Approximate values: calculated results with some random noise added.

Result for P6/mmm SrPd5(11-21) on 4H SiC(10-10) (remark: this method failed a lab check: a barrier's change between two metals on one substrate), approximate r2SCAN+rVV10 with HSE06 band edges level, Schottky barrier Φ$_{p}$: about 1.64 eV.
The approximate hybrid DFT (HSE06) number for the barrier to migration in the [0 1 0] direction of Si migration by the interstitial mechanism in YF3 (Pnma, orthorhombic, charge +4) (remark: 1 of the search's elastic bands or relaxations gave no result, which could hide a lower path) is about 2.45 eV.
The association energy (neutral pair from neutral constituents, energy cost of separating the pair) for Be on Ga's site next to Te on As's site in CuAu-I ordered InGaAs2 (P-4m2, an ordered alloy), according to approximate hybrid DFT (HSE06), is about 1.13 eV.
For Ag migration by the interstitial mechanism in BAs (F-43m, zinc-blende, charge +1), the migration barrier in all three dimensions at the approximate DFT (r2SCAN) level of theory is about 1.20 eV.
For vacancy-assisted diffusion of substitutional Si on La sites in La$_{2}$O$_{3}$ (lanthanum sesquioxide) (P-3m1, hexagonal, q = -2) (remark: The lowest form's or the saddle's largest moves, in the smaller cell and then in HSE06, add up to over 0.8 Å, so HSE06's value is less sure), the approximate hybrid DFT (HSE06) energy of the highest-lying transition state in which the impurity atom moves is 1.97 eV.
Evaluating the association energy (neutral pair from neutral constituents, energy cost of separating the pair) for B on Si's site next to interstitial H in 3C-SiC (F-43m) with approximate hybrid DFT (HSE06) gives about 4.31 eV.
Approximate hybrid DFT (HSE06) puts the (0/1-) charge transition level below the CBM for v$_{Ga}$ in cubic gallium monophosphide (remark: v_Ga can rearrange into a lower defect) at about 1.9 eV.
Here the association energy (C$_{Al}^{•}$ + Zn$_{Al}^{×}$ -> (C$_{Al}$-Zn$_{Al}$)$^{•}$, energy cost of separating the pair) for the (Zn$_{Al}$–C$_{Al}$) defect complex in sapphire (aluminum(III) oxide) is given by approximate PBE0 as about 1.17 eV.
The approximate hybrid DFT (HSE06) association energy (Fermi level at the valence band maximum, energy cost of separating the pair) for the (Si$_{Al}$–Mg$_{Al}$) defect complex in θ-aluminum(III) oxide (C2/m) is about 0.27 eV.
When N in place of Ge or Si at the interface of Si0.5Ge0.5 on Si(001) (1.69×10¹⁴ per cm²) (remark: another sort of site lies lower; the alloy is an ordered stand-in) is treated with approximate DFT (r2SCAN), the band line-up shift (Si$_{0.5}$Ge$_{0.5}$ minus Si) is 0.02 eV.
The predicted valence band discontinuity ΔE$_{v}$ (positive if higher in BiFeO$_{3}$) for R3c BiFeO3(11-20) on P-4m2 AlInP2(112) [zincblende (110)], using approximate r2SCAN+rVV10 with HSE06 band edges, is about -1.0 eV.
In this work, the shift of the VBO and CBO (Al$_{0.25}$Ga$_{0.75}$N − GaN) for B in place of Al or Ga at the interface of Al0.25Ga0.75N on GaN(0001) (2.85×10¹⁴ per cm²) at the approximate hybrid DFT (HSE06) level is 0.0 eV.
